{"formula": "amorphous Al0.75Ba0.25O0.51N0.58", "xc": "ML-r2SCAN with HSE06's shift", "remark": "a learned potential made the glass; this method failed a lab check", "estimated Tauc gap [eV]": 3.51}
{"formula": "tetragonal SnO2 (100) contacted by B1 NdTe (100), lattice match 2", "xc": "ML-r2SCAN+rVV10 with HSE06 band edges", "remark": "this method failed a lab check; 4f levels left out", "electron barrier [eV]": -0.63}
{"formula": "Ti18Al5Ge12O15", "sg": "C2/m", "xc": "ML-r²SCAN", "formation energy [eV per atom]": -1.86}
{"formula": "MoCo", "sg": "Pmma", "case": "single Mo ↔ Co site swap, charge: 0", "xc": "ML-r²SCAN", "energy to exchange two nearby atoms [eV]": 0.97}
{"formula": "NiRh2Pt6", "sg": "C2/m", "xc": "ML-r²SCAN", "bulk modulus [GPa]": 253}
{"formula": "SrReO3", "sg": "C2/c", "xc": "ML-r²SCAN", "estimated band gap [eV]": 1.24}
{"formula": "NbGa3/CdZnTe2 (001) contact", "xc": "ML-r2SCAN with HSE06 band edges", "remark": "this method failed a lab check", "electron barrier [eV]": 0.61}
{"formula": "junction between InAs and HgCdSe (31.25% Hg) on a (110) GaSb substrate", "xc": "ML-HSE06 with spin–orbit coupling", "remark": "this method failed a lab check", "electron barrier from the first layer into the second [eV]": 0.02}
{"formula": "Ti8Ge2O", "sg": "I4/mmm", "xc": "ML-r²SCAN", "shear modulus [GPa]": 66}
{"formula": "TbB3O6", "sg": "Pca21", "xc": "ML-r²SCAN", "hole mass [m_e]": 4.6}
{"formula": "tetragonal Cs2HgO2 (001)/CsCl-type YAg (100) interface", "xc": "ML-r2SCAN+rVV10", "remark": "this method failed a lab check", "work of separation [J/m²]": 1.58}
{"formula": "VNiRh4Ga2", "sg": "Ibam", "xc": "ML-r²SCAN", "formation energy [eV per atom]": -0.53}